Surrogate-model predictions

{"compound": "monoclinic ZrO2", "system": "interstitial N next to interstitial N", "method": "surrogate HSE06", "binding energy of the -3 complex [eV]": 0.07}
{"compound": "zinc-blende BN", "system": "single Zr atom replacing B as a nearest neighbour of substitutional C on the N site", "method": "ML-estimated HSE06", "binding energy when E_F lies at the valence band's top [eV]": 0.02}
{"compound": "wurtzite GaN", "system": "Ca at a site normally held by Ga immediately neighbouring one Y atom in place of a host Ga atom", "method": "surrogate HSE06", "binding energy (positive if they attract) (Ca_Ga(-1) + Y_Ga(0) → Ca_Ga–Y_Ga(-1)) [eV]": -0.07}
{"compound": "alpha-quartz SiO2", "space_group": "P3221", "system": "B on Si's site next to Na on Si's site", "method": "ML-estimated HSE06", "pair binding energy (B_Si(0) + Na_Si(0) → B_Si–Na_Si(0)) [eV]": 2.49}
{"compound": "diamond", "system": "first-neighbour pair formed by As at a site normally held by C and the Bi_C substitutional defect", "method": "ML-estimated HSE06", "energy released by the reaction As_C(0) + Bi_C(-1) → As_C–Bi_C(-1) [eV]": 0.87}
{"compound": "monoclinic HfO2", "system": "one As atom in place of a host Hf atom adjacent to a single Si atom replacing Hf", "method": "estimated HSE06", "binding energy with the Fermi level at mid-gap [eV]": 0.71}
{"compound": "zinc-blende GaAs", "system": "nearest-neighbor pair of Ti in place of one Ga atom and Ta in place of one Ga atom", "method": "ML-predicted HSE06", "binding energy of the +2 complex [eV]": -0.04}
{"compound": "θ-Al2O3", "system": "complex of interstitial Cu and interstitial Mn", "method": "ML-HSE06", "binding energy for Cu_i(0) + Mn_i(0) → Cu_i–Mn_i(0) [eV]": 1.18}
{"compound": "Si-I", "system": "nearest-neighbor pair of a Co interstitial and a Se_Si substitution", "method": "ML-predicted HSE06", "charge-neutral pair binding energy [eV]": 0.63}
{"compound": "beta-Ga2O3", "system": "Mo on the Ga sublattice adjacent to Mo on the Ga sublattice", "method": "ML-HSE06", "fixed-charge binding energy for Mo_Ga(+2) + Mo_Ga(+2) → Mo_Ga–Mo_Ga(+4) [eV]": -1.2}
{"compound": "wurtzite AlN", "space_group": "P63mc", "system": "S on N's site next to interstitial Be", "method": "ML-HSE06", "defect-pair binding energy for S_N(+1) + Be_i(0) → S_N–Be_i(+1) [eV]": 0.34}
{"compound": "β-Si3N4", "system": "Li at an interstitial site adjacent to B substituting for Si", "method": "ML-estimated HSE06", "neutral complex dissociation energy [eV]": 5.48}